LuNiSb [F-43m], Sb monovacancy by ML-r2SCAN with HSE06 band edges (remark: further charges may be stable) → acceptor level (0/1−) above E_v 0.29 eV
Cd(0001)/TaC(001) by ML-r2SCAN+rVV10 (remark: this method failed a lab check) → W_sep 1.12 J m-2
Fe4Co3In [P4/mmm] by ML-r²SCAN → plasma frequency ω_p 5.71 eV
MgAl2O4(110) (Fd-3m)/SrZnF4(001) (I4_1/a), coincidence cell 2 by ML-r2SCAN+rVV10 with HSE06 band edges → valence band offset (MgAl2O4 relative to SrZnF4) 2.19 eV